ML-RPBE predicts that the (001) facet of VO(PO4) (Pnma, orthorhombic) has a RPBE adsorption energy of H of -1.05 eV.